crystal; space group; case; functional; remark; formation energy with Fermi level at valence band top (charge 0) [eV]
monoclinic BiIn2GaO6; P21/m, monoclinic; substitutional vanadium impurity at the Ga site, in the growth limit that most favours this defect; ML-r2SCAN+rVV10 with HSE06 band edges; further charges may be stable; 1.00